These notes report only estimates from a machine-learned model of what the named methods would give, not calculations or measurements. Some random noise has been added.

The surrogate DFT (r2SCAN) functional places the segregation energy (minimum dopant energy over interface sites minus its energy within the semiconductor) for Al at a site normally held by Si in the interfacial region of Pt2Ge (Fe2P type)/Si(001) (remark: an idealized interface) at -1.8 eV.
Surrogate DFT (r2SCAN) predicts the relaxed work of separation (impurity left on the energetically preferred surface) for Ag(001) deposited over F impurities at 1.0e15 cm⁻² on Ta-terminated ε-TaN-type TaN(0001) (remark: not checked against measurements) to be 0.15 J/m^2.
Q: What is the surrogate DFT (r2SCAN) segregation energy for interstitial Li located at the Si(001)/a-HfO2 boundary (remark: an idealized interface; a learned potential made the glass)? A: -1.8 eV.
Estimated work of separation after relaxation for Cd(0001) on SnO(001) with S at 1/2 monolayer coverage between them (remark: not checked against measurements) (surrogate DFT (r2SCAN)): 0.1 J/m^2.
Note on Y on Ge's site next to interstitial Al in zinc-blende SiGe (F-43m, an ordered alloy): pair binding energy for neutral defects (positive if bound) with surrogate hybrid DFT (HSE06) is 2.5 eV.
Next is a substitutional B atom where Al meets Ge(001) (remark: an idealized interface), where surrogate DFT (r2SCAN) puts the segregation energy (best interface site versus semiconductor bulk, negative values favour pile-up) at about -0.1 eV.
The surrogate DFT (r2SCAN) value of the impurity-modified work of separation for PtCoO2(01-12) coated with TiAl(101), with Al at 0.55 monolayer coverage at the boundary (remark: not checked against measurements) is 2.1 J/m^2.
Surrogate DFT (r2SCAN) puts the solute segregation energy (energy with the dopant at its preferred interface site less that with it in the semiconductor) for interstitial Cu in the interfacial region of Zn/Si(001) (remark: an idealized interface) at -1.3 eV.
The minimum segregation energy (interface minus semiconductor interior, at the most favourable site) that surrogate DFT (r2SCAN) assigns to Be substituting for Si at an interface site in the ZrGe/Si(001) stack (remark: an idealized interface) is about -2.3 eV.
Result for MgF2(100) coated with Ag(001), with an amount of Al equivalent to 1/3 ML at the boundary (remark: not checked against measurements), surrogate DFT (r2SCAN) level, work of separation: 0.2 J/m^2.
The surrogate hybrid DFT (HSE06) value of the total binding energy (energy released on assembling the neutral cluster from isolated neutral defects) for a monovacancy with one In and two Si substituted in its first shell in diamond-cubic Ge (Fd-3m) is 1.0 eV.
With exchange and correlation described by surrogate DFT (r2SCAN), the bulk-to-interface segregation energy for one Mg atom in place of a host Si atom at the interface between Nb and Si(110) (remark: an idealized interface) is -2.7 eV.
Density functional theory with surrogate r2SCAN+rVV10 puts the work of adhesion (energy per area to part the interface into relaxed surfaces, leaving the impurity where the energy is lower) for the Ag(111)/B-terminated TiB2(0001) interface after the addition of 7.2 atoms/nm² of Si (remark: this method has passed no lab check, and failed one on pairs that react) at about 1.86 J/m^2.
If surrogate hybrid DFT (HSE06) is used for Y_{Ge}–Mn_{Ge} in Ge, the resulting association energy for neutral pair from neutral constituents (positive means attraction) is about 2.08 eV.
The surrogate hybrid DFT (HSE06) data give the incremental binding energy (separate cluster and interstitial minus the combined complex, all neutral) for Pd at an interstitial site trapped by the Al3V cluster in silicon as 2.5 eV.
Estimated relaxed interfacial work of separation for Ni(001) on rock salt-type TaN(001) with B at 1/2 monolayer coverage between them (remark: this method has passed no lab check, and failed one on pairs that react) (surrogate r2SCAN+rVV10): 3.89 J/m^2.
